Machine-learning estimates, not calculations

Within estimated r²SCAN+rVV10, Fm-3m Rh2P(111) on Im-3m K(110) is found to have a work of separation of 1.1 J/m².
Within estimated r²SCAN+rVV10, β-W(100) on a LaGa2(0001) substrate is found to have a work of separation of 4 J/m².
Within estimated r²SCAN+rVV10, B13C2(01-12) on a Ho(10-10) substrate is found to have a work of separation of 4.2 J/m².
Within estimated r²SCAN+rVV10, Al(001) on top of O-terminated PdCoO2(0001) (remark: this method has passed no lab check, and failed one on pairs that react) is found to have a work of separation of 4.4 J/m².